Task: estimate the ML model of a learned potential result for antimony-selenium glass (42 at.% Sb and 58 at.% Se).
Answer: density (d) 5.2 g/cm^3

Task: estimate the ML-r²SCAN+rVV10 result for LuS2Tl in R-3m, rhombohedral (remark: without LO-TO splitting).
Answer: highest optical phonon frequency at Γ 280 cm^-1

Q: What does ML-HSE06 give for a Si atom occupying a N lattice site in NO3PSr2 in Pnma, orthorhombic (remark: further charges may be stable)?
A: The charge-state transition level (-1/0) referenced to the VBM is 2.9 eV.

Task: estimate the ML-r2SCAN result for the (112) facet of BiPd6Se2 in I4mm, tetragonal.
Answer: work function 4.7 eV

Task: estimate the ML-r2SCAN result for La2Zr16Sn8C3N3 in Pmm2.
Answer: room-temperature resistivity 77 μΩ-cm

Task: estimate the ML-LDA result for the (100) facet of alpha-CV2.
Answer: surface energy per unit area 3.6 J m-2

Task: estimate the ML-r²SCAN+rVV10 result for silicon-nitrogen-oxygen glass (77 at.% Si, 6 at.% N and 17 at.% O, 2.484 g/cc) (remark: a learned potential made the glass).
Answer: tensile modulus 122 GPa

Q: What does ML-r²SCAN+rVV10 with HSE06 band edges give for Immm K2PtS2(011) on P4mm BaTiO3(110)?
A: The VBO (film relative to the substrate) is 2.6 eV.

Task: estimate the ML-r²SCAN+rVV10 result for I4/mmm In(110) on I-42d CuInSe2(110) (remark: this method failed a lab check).
Answer: work of separation W_sep 0.7 J m-2

Q: What does ML-r²SCAN+rVV10 with HSE06 band edges give for the SrN6(011)/AlInP2(100) [zincblende (110)] heterojunction?
A: The VBO (film relative to the substrate) is -2.2 eV.

Task: estimate the ML-r2SCAN result for amorphous Co77Nb23 (remark: a learned potential made the glass).
Answer: formation energy relative to the pure elements 0.1 eV atom⁻¹

Task: estimate the ML-r2SCAN result for CuLa2P3Rh4 in P-4m2, tetragonal.
Answer: formation energy from the elements -1.1 eV atom⁻¹

Q: What does ML-r2SCAN give for glassy cobalt-aluminum-niobium-silicon (58 at.% Co, 28 at.% Al, 8 at.% Nb and 6 at.% Si) (remark: a learned potential made the glass)?
A: The mass per unit volume is 6.9 g/cm^3.

Task: estimate the ML-r²SCAN+U result for GeInNi2O6 in P1, triclinic.
Answer: conduction-band effective mass 5 mₑ

Q: What does ML-r²SCAN+rVV10 with HSE06 band edges give for the Rb2S5(001)/TiNiSn(100) heterojunction?
A: The VBO (film relative to the substrate) is -1.0 eV.

Task: estimate the ML-r2SCAN result for the (211) facet of S2Ti in Pa-3, cubic.
Answer: surface energy per unit area 0.5 J m-2

Task: estimate the ML-r²SCAN+rVV10 result for Zr31.6Hf6.5O33.4N28.5 glass (remark: a learned potential made the glass).
Answer: tensile modulus 153 GPa

Q: What does ML-r2SCAN give for B4Co4GdY in P4/mmm, tetragonal?
A: The B0 is 157 GPa.

Q: What does ML-r²SCAN+rVV10 give for Ca2CdMgTe4 in P1, triclinic?
A: The formation energy from the elements is -1.2 eV atom⁻¹.

Q: What does ML-HSE06 give for the (010) facet of H4MnO6P2 in C2/c, monoclinic (from the bulk band edges)?
A: The ionization energy is 7.1 eV.

Q: What does ML-r²SCAN+rVV10 give for the (221) facet of H2Rb2SSe in P4_2/m, tetragonal?
A: The ionization energy is 4.5 eV.

Task: estimate the ML-r2SCAN result for O3ScY in Pm, monoclinic (evaluated at temperature T = 300 K).
Answer: isotopically pure κph 4 W/m-K

Task: estimate the ML-r²SCAN+U result for AgNaO11Te4 in P-1, triclinic (evaluated at temperature T = 300 K).
Answer: isotopically pure κph 1.8 W/m-K

Task: estimate the ML-r²SCAN+rVV10 with HSE06 band edges result for BiOCl(001) covered by NbRu(101) (remark: this method failed a lab check).
Answer: n-type barrier height -0.3 eV

Task: estimate the ML-r2SCAN result for Li3RbSe2 in C2, monoclinic.
Answer: conduction-band effective mass 0.3 mₑ

Q: What does ML-r²SCAN+rVV10 with HSE06 band edges give for monolayer MoS2 on NbC(100) (remark: this method failed a lab check)?
A: The n-type barrier height is 0.2 eV.

Task: estimate the ML-r²SCAN with hybrid band edges result for Si with a Si0.8Y0.2O1.63N0.18 overlayer (remark: a learned potential made the glass; this method failed a lab check).
Answer: CBO (barrier for electrons) 2.4 eV

Task: estimate the ML-r2SCAN result for the (112) facet of F6KRb2Sc in I4/m, tetragonal (from the bulk band edges).
Answer: ionization energy 8.4 eV

Task: estimate the ML-r2SCAN result for the interchange of one Ge atom and one Sc atom in Ge3Sc5 in P6_3/mcm, hexagonal (charge: 0).
Answer: E_f (close antisite pair) 5.4 eV

Q: What does ML-r2SCAN give for AuHf8Mg10Pt in Pmmm, orthorhombic?
A: The predicted Eg is 0.0 eV.

Task: estimate the ML-r2SCAN result for ErH2 deposited on AlN(0001).
Answer: γ_int 1.7 J m-2

Q: What does ML-r2SCAN give for the (211) surface of YTiPd2 in Fm-3m?
A: The work function is 3.3 eV.